crystal, symmetry, system, theory, remark, result
double-layer P, -, -, ML-r²SCAN+rVV10, this method failed a lab check, W_sep 0.374 J/m²
Sr4P2N, I41/amd, "neutral phosphorus vacancy, P-rich limit", ML-r²SCAN, -, formation enthalpy 1.27 eV